amorphous Zr65Al35 oxynitride with 30% N was studied in ML-r2SCAN with HSE06's shift (remark: a learned potential made the glass; this method failed a lab check), where its estimated Tauc gap equals 3.60 eV.
amorphous Hf50Ga23Al17Ti10 oxide was studied in ML-r2SCAN with HSE06's shift (remark: a learned potential made the glass; this method failed a lab check), where its estimated Tauc gap equals 4.39 eV.
amorphous Al₀.₅₈W₀.₄₂O₂.₁₃ was studied in ML-r2SCAN with HSE06's shift (remark: a learned potential made the glass; this method failed a lab check), where its estimated Tauc gap equals 4.32 eV.
amorphous Sb21Ga4Te75 was studied in ML-r2SCAN with HSE06's shift (remark: a learned potential made the glass; this method failed a lab check), where its estimated Tauc gap equals 0.56 eV.
Within ML-r2SCAN with HSE06's shift, amorphous Te₀.₃₅As₀.₃₃Ge₀.₂Sb₀.₁₂ (remark: a learned potential made the glass; this method failed a lab check) is found to have an estimated Tauc gap of 0.55 eV.
Within ML-r2SCAN with HSE06's shift, amorphous Hf78Y12Ti10 oxide (remark: a learned potential made the glass; this method failed a lab check) is found to have an estimated Tauc gap of 4.45 eV.
Within ML-r2SCAN with HSE06's shift, amorphous Si₀.₄₁Se₀.₂₄Ge₀.₂₂S₀.₁₃ (remark: a learned potential made the glass; this method failed a lab check) is found to have an estimated Tauc gap of 1.27 eV.
Within ML-r2SCAN with HSE06's shift, amorphous B49Se51 (remark: a learned potential made the glass; this method failed a lab check) is found to have an estimated Tauc gap of 2.62 eV.
amorphous Si69Ca19P12 oxide was studied in ML-r2SCAN with HSE06's shift (remark: a learned potential made the glass; this method failed a lab check), where its estimated Tauc gap equals 7.06 eV.
amorphous Ba₀.₅₅La₀.₄₅O₁.₂₃ was studied in ML-r2SCAN with HSE06's shift (remark: a learned potential made the glass; this method failed a lab check), where its estimated Tauc gap equals 4.06 eV.
amorphous Al₀.₈₆Sn₀.₀₇W₀.₀₇O₁.₆₄ was studied in ML-r2SCAN with HSE06's shift (remark: a learned potential made the glass; this method failed a lab check), where its estimated Tauc gap equals 4.49 eV.
Within ML-r2SCAN with HSE06's shift, amorphous Zr₀.₄₇Ti₀.₂₉Hf₀.₁₆Ta₀.₀₈O₂.₀₄ (remark: a learned potential made the glass; this method failed a lab check) is found to have an estimated Tauc gap of 4.37 eV.
Within ML-r2SCAN with HSE06's shift, amorphous Al₀.₉Ca₀.₁O₁.₄₅ (remark: a learned potential made the glass; this method failed a lab check) is found to have an estimated Tauc gap of 5.55 eV.
amorphous Nb₀.₈₈Si₀.₁₂O₂.₄₄ was studied in ML-r2SCAN with HSE06's shift (remark: a learned potential made the glass; this method failed a lab check), where its estimated Tauc gap equals 4.21 eV.
amorphous silicon aluminum calcium oxynitride (Al/(Si+Al+Ca) = 0.17, Ca/(Si+Al+Ca) = 0.11, N/(N+O) = 0.34) was studied in ML-r2SCAN with HSE06's shift (remark: a learned potential made the glass; this method failed a lab check), where its estimated Tauc gap equals 5.47 eV.
Within ML-r2SCAN with HSE06's shift, amorphous Ti49Ta42Zr9 oxide (remark: a learned potential made the glass; this method failed a lab check) is found to have an estimated Tauc gap of 4.23 eV.
amorphous Ta₀.₆₆La₀.₃₄O₂.₁₆ was studied in ML-r2SCAN with HSE06's shift (remark: a learned potential made the glass; this method failed a lab check), where its estimated Tauc gap equals 4.92 eV.
Within ML-r2SCAN with HSE06's shift, amorphous Ta69Al22P9 oxide (remark: a learned potential made the glass; this method failed a lab check) is found to have an estimated Tauc gap of 4.81 eV.
Within ML-r2SCAN with HSE06's shift, amorphous W₀.₈₉In₀.₀₇Zr₀.₀₄O₂.₈₅ (remark: a learned potential made the glass; this method failed a lab check) is found to have an estimated Tauc gap of 4.00 eV.
Within ML-r2SCAN with HSE06's shift, amorphous silicon tungsten aluminum oxynitride (W/(Si+W+Al) = 0.25, Al/(Si+W+Al) = 0.22, N/(N+O) = 0.27) (remark: a learned potential made the glass; this method failed a lab check) is found to have an estimated Tauc gap of 3.87 eV.
Within ML-r2SCAN with HSE06's shift, amorphous Ge32S42Te26 (remark: a learned potential made the glass; this method failed a lab check) is found to have an estimated Tauc gap of 1.06 eV.
Within ML-r2SCAN with HSE06's shift, amorphous Se₀.₆₅Ge₀.₁₈Sb₀.₁₇ (remark: a learned potential made the glass; this method failed a lab check) is found to have an estimated Tauc gap of 1.66 eV.
amorphous S₀.₅₁Sb₀.₄₉ was studied in ML-r2SCAN with HSE06's shift (remark: a learned potential made the glass; this method failed a lab check), where its estimated Tauc gap equals 1.15 eV.
amorphous Ti₀.₈₇Nb₀.₁₃O₂.₀₆ was studied in ML-r2SCAN with HSE06's shift (remark: a learned potential made the glass; this method failed a lab check), where its estimated Tauc gap equals 4.00 eV.
Within ML-r2SCAN with HSE06's shift, amorphous In74Si15Zr11 oxide (remark: a learned potential made the glass; this method failed a lab check) is found to have an estimated Tauc gap of 2.88 eV.
amorphous Ta40Zr25Al23Nb12 oxide was studied in ML-r2SCAN with HSE06's shift (remark: a learned potential made the glass; this method failed a lab check), where its estimated Tauc gap equals 4.58 eV.
Within ML-r2SCAN with HSE06's shift, amorphous Ge₀.₅₈Al₀.₂₆B₀.₁₆O₁.₇₉ (remark: a learned potential made the glass; this method failed a lab check) is found to have an estimated Tauc gap of 4.83 eV.
amorphous Al81Si13Li6 oxide was studied in ML-r2SCAN with HSE06's shift (remark: a learned potential made the glass; this method failed a lab check), where its estimated Tauc gap equals 5.75 eV.
amorphous Bi50Si37Y13 oxide was studied in ML-r2SCAN with HSE06's shift (remark: a learned potential made the glass; this method failed a lab check), where its estimated Tauc gap equals 3.90 eV.
amorphous Se₀.₆₃S₀.₂Ta₀.₁₇ was studied in ML-r2SCAN with HSE06's shift (remark: a learned potential made the glass; this method failed a lab check), where its estimated Tauc gap equals 1.55 eV.
amorphous Si₀.₄₁B₀.₃₆Al₀.₁₈Zn₀.₀₅O₁.₆₈ was studied in ML-r2SCAN with HSE06's shift (remark: a learned potential made the glass; this method failed a lab check), where its estimated Tauc gap equals 6.56 eV.
Within ML-r2SCAN with HSE06's shift, amorphous Al48Si27Hf25 oxide (remark: a learned potential made the glass; this method failed a lab check) is found to have an estimated Tauc gap of 6.03 eV.